# Output of a DFT surrogate

Within ML-r2SCAN, the (110) surface plane of K2 O7 Te1 U1 (space group Ama2) (from the bulk band edges) is found to have a valence band maximum below the vacuum level of 6.1 eV.